Estimates, from a fitted model

The ML-estimated forbidden gap of TiCd2O4 is of order 3.1 eV. The ML-estimated forbidden gap of CsZr0.51W1.49O6 is of order 3.7 eV. The ML-estimated forbidden gap of LiNaH2MoO5 is of order 3.7 eV. The ML-estimated forbidden gap of LaMoN4Cl is of order 2.0 eV. The ML-estimated forbidden gap of Ba3CaY2Sb2O12 (R3) is of order 4.2 eV. The ML-estimated forbidden gap of Na3SbTe3 is of order 1.5 eV. The ML-estimated forbidden gap of Ca0.06Sr0.94Cd2Sb2 is of order 0.35 eV.